Compound; Symmetry; Theory; Interband ε2 (0.5 eV)
YPt6Cu2; P42/mnm; ML-r²SCAN; 101